Values estimated by a neural network (not first-principles results)

At the ML-r²SCAN+rVV10 with HSE06 band edges level, the ThO2(111)/K2Pt(110) heterojunction shows a valence offset (film less substrate) of -2.3 eV.

At the ML-DFT (r2SCAN) level, Pd7CaTe2(110) surface in I4/mmm shows a work function of 4.3 eV.